Estimates, from a fitted model

AgO₄SiY possesses an ML-estimated band gap of 3.99 eV.
DyCl₀.₉Br₀.₁O possesses an ML-estimated band gap of 4.60 eV.
Rb₁.₂Ag₀.₈HgSn₃Se₈ possesses an ML-estimated band gap of 1.79 eV.
InCu₀.₉Na₀.₁S₂ possesses an ML-estimated band gap of 1.82 eV.